Machine-learning estimates, not calculations

compound, functional, remark, work of separation W_sep [J/m^2]
I-4 Ni3P(110) on R-3m PdCoO2(01-12), ML-r²SCAN+rVV10, -, 2
monoclinic MoTe2 (001) deposited on cubic AgBr (100), ML-r²SCAN+rVV10, this method failed a lab check: work of separation, 0.39